PdAu$_{3}$In$_{2}$ (C2/m) by ML-r2SCAN meta-GGA -> best-axis ρλ 11.8 ×10⁻¹⁶ Ω m²